Calculated results with some random noise added

crystal	symmetry	system	theory	remark	result
monoclinic zirconia	P2₁/c, monoclinic	Zr-site La complexed with Zr-site Ga	approximate DFT-HSE06	the host may rearrange around Ga_Zr–La_Zr(+1); a lower state of Ga_Zr–La_Zr(+1) may be missing; the host may rearrange around Ga_Zr–La_Zr(0)	transition level above valence band (+1/0) 1.04 eV
wurtzite aluminum nitride	-	Al-site Y	approximate DFT-HSE06	at or just beyond a band edge in HSE06	transition level above valence band (0/-1) 5.75 eV